Machine-learning estimates, not calculations

Compound & Space group & Case & Method & Result \\
\hline
zinc-blende GaAs & F-43m & Be atom occupying a Ga site paired with Br substituting for As & ML-estimated HSE06 & binding energy associated with Be_Ga(-1) + Br_As(0) → Be_Ga–Br_As(-1) 0.44 eV \\
beta-Si3N4 & P63/m & nearest-neighbor pair of a C_N substitution and substitutional arsenic on the silicon sublattice & surrogate HSE06 & binding energy (attraction positive) for As_Si(+1) + C_N(0) → As_Si–C_N(+1) 0.54 eV \\
alpha-quartz SiO2 & - & P_O-V_Si pair & ML-predicted HSE06 & reaction energy gain for P_O(+1) + v_Si(0) → P_O–v_Si(+1) 8.31 eV \\
rutile SnO2 & - & Sb_Sn-Fe_i complex & estimated HSE06 & fixed-charge binding energy (q = +2) -0.43 eV \\
hexagonal La2O3 & P-3m1 & Te on O's site next to Ti on La's site & ML-estimated HSE06 & binding energy with pair and constituents neutral 1.06 eV \\
anatase TiO2 & - & F on O's site next to interstitial Be & ML-predicted HSE06 & binding energy (positive if they attract) (Fermi level at the conduction band's bottom) -0.23 eV \\
ZB InP & - & Li on In's site next to interstitial Mn & ML-estimated HSE06 & charge-neutral pair binding energy 3.01 eV \\
zinc-blende BAs & - & N occupying one As site and Mn at an interstitial site side by side & ML-HSE06 & binding energy associated with N_As(-1) + Mn_i(0) → N_As–Mn_i(-1) 1.3 eV \\
cuprite (Cu2O) & - & Na_Cu substitution beside Ca on the Cu site & surrogate HSE06 & complex binding energy for total charge +1 0.19 eV \\
m-HfO2 & - & V_Hf defect next to an empty Hf lattice site & ML-predicted HSE06 & energy released by the reaction v_Hf(-1) + v_Hf(-1) → v_Hf–v_Hf(-2) 1.62 eV \\
α-CaF2 & - & Co interstitial beside a missing Ca atom & ML-predicted HSE06 & binding energy of the 0 complex 3.09 eV \\
wurtzite ZnO & - & Be on Zn's site next to Na on Zn's site & surrogate HSE06 & binding energy for Be_Zn(0) + Na_Zn(-1) → Be_Zn–Na_Zn(-1) 0.18 eV \\